According to ML-r2SCAN+rVV10, bilayer Ta2Te (remark: this method failed a lab check) has a work of separation of 0.524 J/m^2. According to ML-r2SCAN+rVV10, a two-layer PdAsSe slab (remark: this method failed a lab check) has a work of separation of 0.461 J/m^2. At the ML-r2SCAN+rVV10 level, a two-layer Ca3Cu2O4Br2 slab (remark: this method failed a lab check) shows a work of separation of 0.301 J/m^2. At the ML-r2SCAN+rVV10 level, a two-layer Mg(OH)2 slab (remark: this method failed a lab check) shows a work of separation of 0.553 J/m^2. At the ML-r2SCAN+rVV10 level, a two-layer AgBr slab (remark: this method failed a lab check) shows a work of separation of 0.276 J/m^2. According to ML-r2SCAN+rVV10, a two-layer PdCl2 slab (remark: this method failed a lab check) has a work of separation of 0.258 J/m^2. At the ML-r2SCAN+rVV10 level, a two-layer HfTe3 slab (remark: this method failed a lab check) shows a work of separation of 0.381 J/m^2. According to ML-r2SCAN+rVV10, a two-layer Bi2S3 slab (remark: this method failed a lab check) has a work of separation of 0.271 J/m^2. According to ML-r2SCAN+rVV10, bilayer CuSe2Cl (remark: this method failed a lab check) has a work of separation of 0.284 J/m^2. At the ML-r2SCAN+rVV10 level, a two-layer CuAlP2Se6 slab (remark: this method failed a lab check) shows a work of separation of 0.270 J/m^2. At the ML-r2SCAN+rVV10 level, a two-layer NiS2 slab (remark: this method failed a lab check) shows a work of separation of 0.448 J/m^2. According to ML-r2SCAN+rVV10, a two-layer LaGeI slab (remark: this method failed a lab check) has a work of separation of 0.230 J/m^2. At the ML-r2SCAN+rVV10 level, bilayer TlC3H3O3 (remark: this method failed a lab check) shows a work of separation of 0.304 J/m^2. At the ML-r2SCAN+rVV10 level, a two-layer FeOTe slab (remark: this method failed a lab check) shows a work of separation of 0.392 J/m^2. According to ML-r2SCAN+rVV10, a two-layer Fe3Te4 slab (remark: this method failed a lab check) has a work of separation of 0.386 J/m^2. At the ML-r2SCAN+rVV10 level, a two-layer NiPS3 slab (remark: this method failed a lab check) shows a work of separation of 0.276 J/m^2.